Within ML-r²SCAN, the (100) surface of NiPt5 (C2/m) is found to have an E_surf of 1.93 J/m2.